Estimates from a network trained on simulations for materials that may not exist (not first-principles results)

Calculations on Gd3ZrTi2VO4 (space group P1) with ML-r2SCAN+U yield a bulk modulus B_0 of 125 GPa. Calculations on KNa3Ag2As2 (space group Pm) (temperature: 300) with ML-r2SCAN+rVV10 yield an isotope-pure κ_ph at T = 300 K, averaged over directions (BTE, r2SCAN) of 1.22 W/m·K. With ML-r2SCAN+rVV10, we obtain for ZrSiSe (space group I4/mmm) a bulk modulus B_0 of 103 GPa. With ML-r2SCAN, we obtain for Fe in Ta at 800 K a ΔG_seg at grain boundaries of -0.92 eV. Calculations on tetragonal HgNaP (space group P4/nmm, no. 129) with ML-r2SCAN yield an E_f of -0.21 eV per atom. Calculations on BaGa2Sb2O7 (space group C2) with ML-r2SCAN+rVV10 yield an electron effective mass m* of 1.10 m0. With ML-r2SCAN, we obtain for monoclinic Sn3Co9Al3Nb5 (space group Pm, no. 6) a plasma energy ħω_p of 1.53 eV. With ML-r2SCAN, we obtain for tetragonal GaPtSr (space group P4/m, no. 83) a bulk modulus B_0 of 67 GPa.